Machine-learning estimates, not calculations

At the surrogate HSE06 level, a complex of C in place of one O atom and W substituting for Hf in monoclinic HfO2 (remark: shallow levels aren't counted) shows a ε(-1/-2) above the valence band maximum of 4.77 eV.